Surrogate-model predictions

Formula & Theory & Remark & W$_{sep}$ [J m⁻²] \\
\hline
Pm-3m SmRh(110) on P4/mcc TaTe4(100) & ML-r2SCAN+rVV10 & - & 1.65 \\
P6/mmm YGa$_2$ (0001) on top of Cmcm SnSe (010) & ML-r2SCAN+rVV10 & this method failed a lab check: work of separation & 1.67 \\
Fm$\bar{3}$m Pd (100) on top of Fd$\bar{3}$m LaMg$_2$ (100) & ML-r2SCAN+rVV10 & - & 3.9 \\
Pm$\bar{3}$m SrMg (100) on top of Pbcn FeAl$_3$Si$_2$ (001) & ML-r2SCAN+rVV10 & - & 2.56 \\
Fm$\bar{3}$m TiN (100) on top of R32 Ni$_3$S$_2$ (10$\bar{1}$1) & ML-r2SCAN+rVV10 & - & 1.3 \\
P6$_3$/mmc Mg (10$\bar{1}$0) on top of Pnma Pt$_2$Ge$_3$ (100) & ML-r2SCAN+rVV10 & - & 2.4 \\
I4/mcm Mo$_5$Ge$_3$ (101) on top of I4/mcm TiSb$_2$ (110) & ML-r2SCAN+rVV10 & - & 2.61 \\
I4/mmm Sr$_3$Ti$_2$O$_7$ (001) on top of Fm$\bar{3}$m LiCl (100) & ML-r2SCAN+rVV10 & - & 0.52 \\
Zr (0001)/CaO (110) stack & ML-r2SCAN+rVV10 & this method failed a lab check: a work of adhesion's change between two substrates & 2.18 \\
Fm$\bar{3}$m Cu (111) on top of P$\bar{3}$m1 MgI$_2$ (01$\bar{1}$1) & ML-r2SCAN+rVV10 & this method failed a lab check: work of separation & 0.57 \\
Ir (111)/ScN (001) stack & ML-r2SCAN+rVV10 & this method failed its lab check & 2.17 \\
Pbam Ti$_9$Se$_2$ (010) on top of Pna2$_1$ MgGeN$_2$ (100) & ML-r2SCAN+rVV10 & this method failed a lab check: work of separation & 2.21 \\
Pna21 BiInO3(010) on P4mm PbTiO3(100) & ML-r2SCAN+rVV10 & - & 1.55 \\
Cmcm YSi (001) on top of Cmcm LaRh (010) & ML-r2SCAN+rVV10 & - & 1.79 \\
Hf (0001)/ZrSi$_2$ (001) stack & ML-r2SCAN+rVV10 & this method has passed no lab check, and failed one on pairs that react & 3.86 \\
I4/mmm Gd$_2$BiO$_2$ (001) on top of Pa$\bar{3}$ PtP$_2$ (100) & ML-r2SCAN+rVV10 & this method failed a lab check: work of separation & 2.76 \\
Pb(111) on CoSi(001) (FeSi structure) & ML-r2SCAN+rVV10 & this method has passed no lab check, and failed one on pairs that react & 1.62 \\
R3m GeTe(11-20) on Pnma SrCaSi(100) & ML-r2SCAN+rVV10 & - & 1.24 \\
Pnnm CrB$_4$ (001) on top of P2/c ZnWO$_4$ (110) & ML-r2SCAN+rVV10 & this method failed a lab check: work of separation & 1.92 \\
Cmc2$_1$ Si$_2$N$_2$O (110) on top of P6$_3$/mmc MoSe$_2$ (0001) & ML-r2SCAN+rVV10 & - & 0.34 \\
P6/mmm ZrB2(11-20) on Pnma PdSi(011) & ML-r2SCAN+rVV10 & - & 3.9 \\
Fm-3m Cs2PbCl6(110) on Fd-3m Lu2Ti2O7(110) & ML-r2SCAN+rVV10 & - & 0.48 \\
Fm$\bar{3}$m VN (100) on top of Immm Na$_2$PtO$_2$ (001) & ML-r2SCAN+rVV10 & this method failed a lab check: work of separation & 0.66 \\
Pnma Ni$_3$B (010) on top of I$\bar{4}$2d CuAlSe$_2$ (101) & ML-r2SCAN+rVV10 & this method failed a lab check: work of separation & 2.41 \\